Estimated by a model fitted to DFT

MnPt(110) [P4/mmm] covered by LaMg(110) [Pm-3m] by estimated r2SCAN+rVV10 -> ideal work of separation (W<sub>sep</sub>) 2.96 J m⁻²
CdSe(110) [F-43m] covered by V<sub>6</sub>C<sub>5</sub>(0001) [P3<sub>1</sub>12] by estimated r2SCAN+rVV10 (remark: this method failed a lab check: work of separation) -> ideal work of separation (W<sub>sep</sub>) 1.48 J m⁻²